Estimates, from a fitted model

Columns: ML-estimated total thermal conductivity [W/(m K)]; ML-estimated hardness [GPa]; ML-estimated Young modulus [GPa]
GaAs<sub>0.55</sub>P<sub>0.45</sub> is 19.1, 7.7, 123
Ga<sub>0.8</sub>In<sub>0.2</sub>S is 3.21, 1.81, 51
Ca<sub>0.87</sub>Sr<sub>0.13</sub>F<sub>2</sub> is 4.71, 1.89, 100
SbPdRu is 8.8, 4.28, 140
SrZrSe<sub>3</sub> is 0.94, 2.30, 71
Tm<sub>0.09</sub>Ga<sub>0.91</sub>N is 16.4, 14.6, 234
Pr<sub>3</sub>Ga<sub>5</sub>O<sub>12</sub> is 6.4, 12.5, 196
Ca<sub>2</sub>Be<sub>4</sub>InSb<sub>5</sub> is 3.00, 3.72, 75
Sr<sub>2</sub>Ba(BO<sub>3</sub>)<sub>2</sub> is 1.99, 4.76, 69
Nb<sub>1.92</sub>V<sub>0.08</sub>S is 4.68, 6.5, 189
Zn<sub>0.91</sub>Be<sub>0.09</sub>Se is 5.6, 1.87, 79
Zr<sub>1.12</sub>Ir<sub>0.98</sub>Bi<sub>0.009</sub>Sb<sub>0.891</sub> is 8.5, 7.9, 186
YAgGe is 2.44, 3.95, 138
Mn<sub>1.1</sub>Sc<sub>0.02</sub>Ir<sub>0.98</sub>Ge<sub>0.9</sub> is 5.6, 7.2, 169
Mg<sub>2</sub>C is 20.3, 8.2, 196
Lu(AlS<sub>2</sub>)<sub>3</sub> is 1.74, 3.66, 74
TiTe5 is 5.9, 1.50, 33.4
Rb<sub>2</sub>NiF<sub>4</sub> is 2.20, 1.43, 61
LaSbON2 (P4/nmm) is 4.07, 6.1, 136
GaO<sub>0.7</sub>Se<sub>0.3</sub> is 6.8, 4.18, 84
KAg<sub>5</sub>Te<sub>3</sub> is 0.210, 0.57, 29.5
CaPPbS<sub>3</sub>F is 0.90, 1.77, 49.2
Ga15Rh2Se15 is 1.97, 3.11, 70
RbTe<sub>2</sub>Al is 1.12, 0.95, 22.8